To the reader: each result here is what a machine-learned model estimates the named functional would give, not a calculation or measurement. Some random noise has been added.

We consider a substitutional aluminum atom where Na meets Ge(111) (remark: an idealized interface), for which the estimated r2SCAN meta-GGA segregation energy (final minus initial energy as the dopant leaves the semiconductor interior for the best interface site) is 0.03 eV.
In the estimated r2SCAN meta-GGA description of phosphorus occupying one Ge site at an interface site in the W/Ge(111) stack (remark: an idealized interface), the segregation energy per atom (most stable interface position minus a position inside the semiconductor) is about -1.1 eV.
The estimated r2SCAN meta-GGA prediction for the segregation energy (final minus initial energy as the dopant leaves the semiconductor interior for the best interface site) of the nitrogen-on-Ge substitution at the boundary between Ge(110) and a film of PtIn2 (relaxed from COD 9009697) (remark: an idealized interface) is -2.0 eV.
In the estimated r2SCAN meta-GGA description of an extra copper atom between lattice sites at an interface site in the Ni/Si(100) stack (remark: an idealized interface), the segregation energy per atom (most stable interface position minus a position inside the semiconductor) is -2.0 eV.
Using estimated r2SCAN meta-GGA, we find that the segregation energy (best interface site versus semiconductor bulk, negative values favour pile-up) for an extra platinum atom between lattice sites located at the Si(110)/VSi2 boundary (remark: an idealized interface) is about -2.52 eV.
For one copper atom in an interstitial position at the buried interface of Y2In-covered Si(111) (remark: an idealized interface), we find the estimated r2SCAN meta-GGA solute segregation energy (energy with the dopant at its preferred interface site less that with it in the semiconductor) to be -1.9 eV.
The estimated r2SCAN meta-GGA functional places the interfacial dopant segregation energy for one titanium atom in an interstitial position at the boundary between SiGe(110) and a film of Gd (remark: an idealized interface) at about -3.8 eV.
The estimated r2SCAN meta-GGA prediction for the minimum segregation energy (interface minus semiconductor interior, at the most favourable site) of amorphous ScTaO4 on Si(100) with substitutional beryllium at the interface (remark: an idealized interface; a learned potential made the glass) is -1.29 eV.
Our estimated r2SCAN meta-GGA estimate of the interface segregation energy for amorphous SiN0.52O1.22 on Si(100) with an interstitial zirconium atom at the interface (remark: an idealized interface; a learned potential made the glass) is -0.1 eV.
For an interface between EuSi2 (ThSi2 type) and Si(110) containing a single tellurium atom replacing Si (remark: an idealized interface), the segregation energy (dopant energy at the best interface site minus that inside the semiconductor) at the estimated r2SCAN meta-GGA level of theory is -3.3 eV.
Property: best-site segregation energy (interface minus semiconductor interior); system: the arsenic-on-Si substitution where HfGe (FeB type) meets Si(110) (remark: an idealized interface); estimated r2SCAN meta-GGA value: -0.9 eV.
The table lists the estimated r2SCAN meta-GGA interfacial dopant segregation energy for the sodium interstitial sitting between the Y5Ge3 film and the Si(111) surface (remark: an idealized interface) as -1.02 eV.
The interface segregation energy (referenced to the dopant inside the semiconductor, negative if the best interface site attracts it) for boron on the Si sublattice at the Si(111) face beneath a layer of ZrGe (remark: an idealized interface), according to estimated r2SCAN meta-GGA, is -0.80 eV.
Within estimated r2SCAN meta-GGA, the segregation energy per atom (most stable interface position minus a position inside the semiconductor) for the Ga/Si(110) heterointerface hosting substitutional magnesium (remark: an idealized interface) comes to about -1.9 eV.
Estimated r2SCAN meta-GGA | an interstitial nickel atom in the interfacial region of TiSi/SiGe(100) (remark: an idealized interface) | segregation energy (minimum dopant energy over interface sites minus its energy within the semiconductor) | about -2.7 eV
With the estimated r2SCAN meta-GGA functional, the segregation energy (best interface site versus semiconductor bulk, negative values favour pile-up) for zinc occupying one Si site at an interface site in the amorphous Ba0.8La0.2O1.1/Si(100) stack (remark: an idealized interface; a learned potential made the glass) works out to -0.5 eV.
Property: segregation energy (negative when the best interface site is more stable than a site inside the semiconductor); system: substitutional magnesium on the Si site at the buried interface of SrSi (relaxed from COD 1538529)-covered Si(110) (remark: an idealized interface); estimated r2SCAN meta-GGA value: about -2.59 eV.
